Surrogate-model predictions

When a substitutional K impurity at the Al site paired with vanadium at an interstitial site in α-aluminum oxide is calculated with ML-predicted HSE, the E_b (energy cost of separating the pair) for Fermi energy at the conduction band edge is -0.16 eV.